Q: What does ML-r2SCAN+rVV10 with HSE06 band edges give for Cmcm TlI(001) on Pm-3m SrTiO3(100), fit 3?
A: The valence offset (film less substrate) is 1.7 eV.

Task: estimate the ML-r2SCAN+rVV10 with HSE06 band edges result for the LiF(100) [Fm-3m]/Bi2O2S(011) [Pnnm] heterojunction.
Answer: valence offset (film less substrate) -4.3 eV

Q: What does ML-r2SCAN+rVV10 with HSE06 band edges give for the ScN(100) [Fm-3m]/SiS2(010) [Ibam] heterojunction?
A: The valence offset (film less substrate) is 3.0 eV.

Task: estimate the ML-r2SCAN+rVV10 with HSE06 band edges result for the SrAl4O7(001) [C2/c]/CuInS2(110) [I-42d] heterojunction.
Answer: valence offset (film less substrate) -2.3 eV